Calculated results with some random noise added

HfZrO4 (Pc), Ga on Hf's site next to Ta on Hf's site, an ordered alloy; approximate HSE06; pairing energy for Fermi level in the middle of the gap (positive if bound): 0.19 eV
4H-SiC (P63mc), C on Si's site next to vanadium (V, which isn't a vacancy) on Si's site; approximate HSE06; pairing energy for C$_{Si}^{0}$ + vanadium$_{Si}^{+}$ ⇌ (C$_{Si}$–vanadium$_{Si}$)$^{+}$ (positive if bound): 0.52 eV
diamond cubic Si, pair made of a selenium substitutional and an aluminum substitutional (Se$_{Si}$–Al$_{Si}$); approximate HSE06; pairing energy for neutral pair from neutral constituents (positive if bound): 2.31 eV
monoclinic HfO$_2$, pair made of a substitutional lutetium impurity at the hafnium site and a substitutional indium impurity at the hafnium site (Lu$_{Hf}$–In$_{Hf}$); approximate HSE06 (remark: the host may rearrange around In_Hf–Lu_Hf(0)); pairing energy for In$_{Hf}^{0}$ + Lu$_{Hf}^{0}$ ⇌ (In$_{Hf}$–Lu$_{Hf}$)$^{0}$ (positive if bound): 1.27 eV
rutile SnO$_2$, pair made of a substitutional zinc impurity at the tin site and a substitutional fluorine impurity at the oxygen site (Zn$_{Sn}$–F$_{O}$); approximate HSE06; pairing energy for Fermi level at the conduction band minimum (positive if bound): 1.52 eV
quartz (SiO$_2$) (P3$_2$21), pair made of a substitutional carbon impurity at the silicon site and a substitutional carbon impurity at the oxygen site (C$_{Si}$–C$_{O}$); approximate HSE06; pairing energy for C$_{O}^{+}$ + C$_{Si}^{0}$ ⇌ (C$_{O}$–C$_{Si}$)$^{+}$ (positive if bound): 4.3 eV
diamond-cubic Ge (Fd$\bar{3}$m), pair made of a tin substitutional and a bismuth substitutional (Sn$_{Ge}$–Bi$_{Ge}$); approximate HSE06; pairing energy for neutral pair from neutral constituents (positive if bound): -0.22 eV
monoclinic ZrO$_2$, pair made of an oxygen monovacancy and a substitutional niobium impurity at the zirconium site (V$_{O}$–Nb$_{Zr}$); approximate HSE06; pairing energy for Fermi level at the conduction band minimum (positive if bound): 0.22 eV
h-BN (P6$_3$/mmc), pair made of a hydrogen interstitial and a substitutional oxygen impurity at the nitrogen site (H$_{i}$–O$_{N}$); approximate HSE06 (remark: O_N–H_i(+2) is lower with its parts further apart); pairing energy for Fermi level at the valence band maximum (positive if bound): -3.33 eV
sapphire (Al$_2$O$_3$), pair made of an oxygen monovacancy and a substitutional gallium impurity at the aluminum site (V$_{O}$–Ga$_{Al}$); approximate HSE06 (remark: some electrons of Ga_Al(-2) may be the host's own); pairing energy for Fermi level at the conduction band minimum (positive if bound): 1.32 eV
B4 ZnO, pair made of a substitutional chlorine impurity at the oxygen site and a substitutional silver impurity at the zinc site (Cl$_{O}$–Ag$_{Zn}$); approximate HSE06; pairing energy for neutral pair from neutral constituents (positive if bound): 1.99 eV
diamond (C), pair made of a sulfur substitutional and a phosphorus substitutional (S$_{C}$–P$_{C}$); approximate HSE06; pairing energy for P$_{C}^{0}$ + S$_{C}^{-}$ ⇌ (P$_{C}$–S$_{C}$)$^{-}$ (positive if bound): 2.1 eV
CaF$_2$ (Fm$\bar{3}$m), pair made of a substitutional oxygen impurity at the fluorine site and a substitutional oxygen impurity at the fluorine site (O$_{F}$–O$_{F}$); approximate HSE06 (remark: the host may rearrange around O_F(+1)); pairing energy for O$_{F}^{0}$ + O$_{F}^{+}$ ⇌ (O$_{F}$–O$_{F}$)$^{+}$ (positive if bound): 3.73 eV
zinc-blende GaAs, pair made of a gallium monovacancy and a substitutional boron impurity at the gallium site (V$_{Ga}$–B$_{Ga}$); approximate HSE06 (remark: B_Ga–v_Ga can rearrange into a lower defect; v_Ga can rearrange into a lower defect); pairing energy for B$_{Ga}^{0}$ + V$_{Ga}^{0}$ ⇌ (B$_{Ga}$–V$_{Ga}$)$^{0}$ (positive if bound): -0.29 eV
cubic Y$_2$O$_3$ (Ia$\bar{3}$), pair made of a substitutional nitrogen impurity at the oxygen site and a substitutional nitrogen impurity at the oxygen site (N$_{O}$–N$_{O}$); approximate HSE06; pairing energy for N$_{O}^{-}$ + N$_{O}^{-}$ ⇌ (N$_{O}$–N$_{O}$)$^{2-}$ (positive if bound): -0.53 eV
hexagonal GaN, pair made of a substitutional manganese impurity at the gallium site and a substitutional beryllium impurity at the gallium site (Mn$_{Ga}$–Be$_{Ga}$); approximate HSE06; pairing energy for Fermi level in the middle of the gap (positive if bound): -0.22 eV
rutile GeO$_2$ (P4$_2$/mnm), pair made of an oxygen monovacancy and a substitutional silicon impurity at the germanium site (V$_{O}$–Si$_{Ge}$); approximate HSE06; pairing energy for neutral pair from neutral constituents (positive if bound): 0.19 eV
zinc-blende SiGe, pair made of a hydrogen interstitial and a substitutional phosphorus impurity at the germanium site (H$_{i}$–P$_{Ge}$), compositionally ordered alloy; approximate HSE06; pairing energy for P$_{Ge}^{+}$ + H$_{i}^{-}$ ⇌ (P$_{Ge}$–H$_{i}$)$^{0}$ (positive if bound): 0.8 eV
sphalerite-type CdTe, pair made of a tellurium monovacancy and a substitutional arsenic impurity at the tellurium site (V$_{Te}$–As$_{Te}$); approximate HSE06; pairing energy for As$_{Te}^{-}$ + V$_{Te}^{2+}$ ⇌ (As$_{Te}$–V$_{Te}$)$^{+}$ (positive if bound): 0.71 eV
beta-Ga2O3 (C2/m), S on O's site next to interstitial O; approximate HSE06 (remark: S_O–O_i(+2) has rearranged away from the named sites); pairing energy for S$_{O}^{2+}$ + O$_{i}^{0}$ ⇌ (S$_{O}$–O$_{i}$)$^{2+}$ (positive if bound): 2.63 eV
cubic In$_2$O$_3$, pair made of a substitutional tin impurity at the indium site and a substitutional silicon impurity at the indium site (Sn$_{In}$–Si$_{In}$); approximate HSE06; pairing energy for Fermi level at the conduction band minimum (positive if bound): -0.14 eV
w-AlN, pair made of a substitutional magnesium impurity at the aluminum site and a substitutional beryllium impurity at the aluminum site (Mg$_{Al}$–Be$_{Al}$); approximate HSE06; pairing energy for Be$_{Al}^{0}$ + Mg$_{Al}^{0}$ + h⁺ ⇌ (Be$_{Al}$–Mg$_{Al}$)$^{+}$ (positive if bound): 0.41 eV
periclase (MgO), pair made of a hydrogen interstitial and a substitutional fluorine impurity at the oxygen site (H$_{i}$–F$_{O}$); approximate HSE06; pairing energy for Fermi level in the middle of the gap (positive if bound): -0.15 eV